Machine-learning estimates for known or invented materials.

We ran ML-r2SCAN meta-GGA on Ca3TaO6 (space group Pc) and found that its ΔH_f is -3.11 eV/atom.